Estimated by a model fitted to DFT

When the B_Zr-Zr_i pair in HfZrO4 (Pc) (an ordered alloy) is calculated with ML-HSE06, the binding energy (positive if they attract) (B_Zr(-2) + Zr_i(-2) → B_Zr–Zr_i(-4)) is 1.63 eV. We ran surrogate HSE06 on Be in place of one C atom paired with a Na_i interstitial in C (Fd-3m) and found that its energy released by the reaction Be_C(-2) + Na_i(+1) → Be_C–Na_i(-1) is 3.11 eV. We ran estimated HSE06 on a complex of one P atom in place of a host Si atom and one Hf atom in place of a host Si atom at nearest-neighbour separation in β-Si3N4 (P63/m) and found that its equilibrium binding energy at the conduction band's bottom is -0.49 eV. When Cu on the B site next to I substituting for N in bulk hexagonal BN is calculated with ML-HSE06, the E_B (neutral) is 6.63 eV.